Surrogate-model predictions

3C-SiC (F-43m), germanium-for-silicon substitution neighboring a carbon-on-silicon antisite
functional: estimated HSE06
E_bind for neutral defects (positive = bound): 0.02 eV

θ-Al2O3 (C2/m), Sn on Al's site next to a vacancy of Al
functional: surrogate HSE06
remark: shallow levels aren't counted
transition level ε(-2/-4) measured from the VBM: 6.26 eV